Properties predicted by machine learning (not first-principles results):

[ML-r2SCAN+rVV10] VB2 (10-11) (P6/mmm) on a CdCl2 (0001) (R-3m) substrate, coincidence cell 2 (remark: this method failed a lab check): work of separation = 0.30 J/m²
[ML-r2SCAN+rVV10] R32 Ni3Se2(10-11) on P4mm BaTiO3(100) (remark: this method failed a lab check): work of separation = 0.71 J/m²
[ML-r2SCAN+rVV10] Pm-3m ErMg(100) on Pnma LaLuO3(100) (remark: this method failed a lab check): work of separation = 1.76 J/m²
[ML-r2SCAN+rVV10] R32 Ga7Te10(01-12) on Fm-3m PbSe(100) (remark: this method failed a lab check): work of separation = 0.43 J/m²
[ML-r2SCAN+rVV10] LaVO4 (001) (P21/c) on a MgSiAs2 (100) (I-42d) substrate (remark: this method failed a lab check): work of separation = 0.94 J/m²
[ML-r2SCAN+rVV10] YCu5 (0001) (P6/mmm) on a Si2N2O (010) (Cmc21) substrate (remark: this method failed a lab check): work of separation = 2.51 J/m²
[ML-r2SCAN+rVV10] Pmmn Cu3Ge(100) on P63mc GaN(10-10) (remark: this method failed a lab check): work of separation = 1.81 J/m²
[ML-r2SCAN+rVV10] Fd-3m HfW2(110) on R-3m Cs2O(0001), fit 2 (remark: this method failed a lab check): work of separation = 0.54 J/m²
[ML-r2SCAN+rVV10] PtSn (10-10) (P63/mmc) on a NdMg2 (100) (Fd-3m) substrate (remark: this method failed a lab check): work of separation = 2.49 J/m²
[ML-r2SCAN+rVV10] C2/m NbTe2(20-1) on Fm-3m MgS(100), fit 2 (remark: this method failed a lab check): work of separation = 0.30 J/m²
[ML-r2SCAN+rVV10] Mo3Ge (100) (Pm-3n) on an InP (100) (F-43m) substrate, coincidence cell 4 (remark: this method failed a lab check): work of separation = 3.08 J/m²
[ML-r2SCAN+rVV10] Au (100) (Fm-3m) on a BaSiN2 (010) (Cmce) substrate, coincidence cell 2 (remark: this method failed a lab check): work of separation = 0.83 J/m²